Estimates only: a machine-learned model predicted what each named method would give, and no value below is a calculation or measurement. Some random noise has been added.

Result for one Mn atom in an interstitial position trapped by a vacancy decorated with one N on adjacent substitutional sites in silicon (remark: all defects neutral), ML-predicted HSE06 level, interstitial-to-cluster binding energy: 3.0 eV.
Result for a dopant-vacancy complex of composition SiTe3V in Ge (Fd-3m), ML-predicted HSE06 level, full dissociation energy (cost of separating the cluster into a vacancy and individual dopants, all neutral): about 7.0 eV.
System: the Au(001)/TaN-ended ε-Fe2N-type Ta2N(10-11) stack with a sheet density of 1.4e15 F atoms per cm² between the layers (remark: this method has passed no lab check, and failed one on pairs that react); functional: ML-predicted r2SCAN+rVV10; impurity-modified work of separation: about 0.6 J/m².
For a system consisting of an added Hf atom on top of the layer adjacent to a single Hf adatom in monolayer WS2, the ML-predicted HSE06 pair dissociation energy (energy needed to split the neutral pair into isolated neutral defects) is about 2.4 eV.
At the ML-predicted r2SCAN+rVV10 level, the relaxed work of adhesion for an overlayer of Al3Sc(111) on AlF3(01-12) (rhombohedral trifluoride structure) with 2.1e14 atoms/cm² of C at the buried interface (remark: this method failed a lab check: a work of adhesion's change between two substrates) is 0.7 J/m².
When Bi substituting for Si placed at the YPd3 (relaxed from COD 1522384)-on-Si(001) interface (remark: an idealized interface) is treated with ML-predicted r2SCAN, the interface segregation energy (lowest-energy interface site minus semiconductor bulk site) is -1.2 eV.
For a complex of Mn at a site normally held by Ge and O at a site normally held by Ge at nearest-neighbour separation in SiGe, ordered as zinc blende (the real alloy is random) (remark: all defects neutral), we find the ML-predicted HSE06 pairwise binding energy to be 0.90 eV.
Question: For a pair of adjacent defects in GeO2 (P3121) comprising Br occupying one O site and substitutional As on the O site (remark: all defects neutral), what is the pair binding energy in ML-predicted HSE06? Answer: 2.7 eV.
